Estimates for ideal, clean interfaces

compound & method & remark & work of separation (WoS) [J/m²] \\
\hline
Pm-3m LaZn(110) on P63/mmc MnTe(10-12) & ML-r2SCAN+rVV10 & this method failed a lab check: work of separation & 1.36 \\
Cu(100)/Ag$_3$Sn(100) interface & ML-r2SCAN+rVV10 & - & 2.53 \\
SrTl(111)/AlPO$_4$(0001) interface & ML-r2SCAN+rVV10 & this method failed a lab check: work of separation & 1.78 \\
V$_3$Si(100)/CaMoO$_4$(101) interface & ML-r2SCAN+rVV10 & this method failed a lab check: work of separation & 1.73 \\